Approximate values from a learned model for possibly hypothetical materials:

ML-r²SCAN run on Mo2Tl3NaO8 (#164), (10-11) surface plane finished: occupied surface-state level above the bulk VBM = 0.144 eV
ML-r²SCAN run on Ba2Cu4Te4O11Cl4 (P-1), (001) surface finished: occupied surface-state level above the bulk VBM = 0.154 eV
ML-r²SCAN run on Ba2Ge3O9 (#4), (10-1) surface plane finished: occupied surface-state level above the bulk VBM = 0.397 eV
ML-r²SCAN run on Rb3Sc(AsO4)2 (P21), (10-1) surface finished: occupied surface-state level above the bulk VBM = 0.472 eV
ML-r²SCAN+rVV10 run on PbRbPSe4 (#11), (11-1) surface plane finished: occupied surface-state level above the bulk VBM = 0.145 eV
ML-r²SCAN+U+rVV10 run on RuCsBr3 (#1), (112) surface plane finished: occupied surface-state level above the bulk VBM = 0.187 eV
ML-r²SCAN run on ZnHgSe2 (#122), (101) surface plane finished: occupied surface-state level above the bulk VBM = 0.503 eV
ML-r²SCAN run on Sc3ONSe2 (#12), (010) surface plane finished: occupied surface-state level above the bulk VBM = 0.355 eV
ML-r²SCAN run on MoAcO4F (#14), (10-1) surface plane finished: occupied surface-state level above the bulk VBM = 0.244 eV
ML-r²SCAN run on Sn7GeO16 (#5), (100) surface plane finished: occupied surface-state level above the bulk VBM = 0.535 eV
ML-r²SCAN run on BiAl2La2CaNaO10 (#14), (010) surface plane finished: occupied surface-state level above the bulk VBM = 0.537 eV
ML-r²SCAN+rVV10 run on Cs2AgVS4 (Fddd), (010) surface finished: occupied surface-state level above the bulk VBM = 0.490 eV